Formula; Symmetry; Functional; Remark; Estimated least direct gap with spin-orbit coupling [eV]
KS2; I4/mmm; ML-r2SCAN+rVV10; -; 1.82
orthorhombic magnesium indium gallium iodide Mg4In4Ga3I15; Immm, No. 71; ML-HSE06; -; 2.25
monoclinic SmK2P2S7; P2_1/m, No. 11; ML-r2SCAN+rVV10; 4f levels left out; 2.59
chalcopyrite lithium gallium selenide; -; ML-GW (G₀W₀@r2SCAN); -; 3.71